Predictions of a model fitted to DFT for possibly hypothetical materials (not first-principles results):

ML-DFT (r2SCAN) gives CsZrCo3(021) (space group No. 63) a work function φ of 2.26 eV.
ML-DFT (r2SCAN) gives Sb3Rh4(10-11) (space group No. 148) a work function φ of 4.69 eV.
ML-DFT (r2SCAN) gives SmCoSi3(100) (space group No. 107) a work function φ of 4.09 eV.
ML-DFT (r2SCAN) gives the (100) surface of Th3Se2S (space group Immm) a work function φ of 2.52 eV.
ML-DFT (r2SCAN) gives the (113) surface of Mn7Ge5 (space group P4/mmm) a work function φ of 4.39 eV.
ML-DFT (r2SCAN) predicts that K3Mg6AsPd5(110) (space group No. 71) has a work function φ of 2.67 eV.
ML-DFT (r2SCAN) gives BaCuSn2(201) (space group No. 65) a work function φ of 3.43 eV.
ML-r2SCAN+rVV10 predicts that Li2PdAg(114) (space group No. 123) has a work function φ of 3.41 eV.
ML-DFT (r2SCAN) gives CsV3Se2S(001) (space group No. 11) a work function φ of 2.11 eV.
ML-DFT (PBEsol) predicts that LaAl4Si3(20-21) (space group No. 187) has a work function φ of 4.03 eV.
ML-DFT (r2SCAN) predicts that ScMnGe2(010) (space group No. 55) has a work function φ of 4.27 eV.
ML-DFT (r2SCAN) gives Y2Ni5Ge(112) (space group No. 123) a work function φ of 3.62 eV.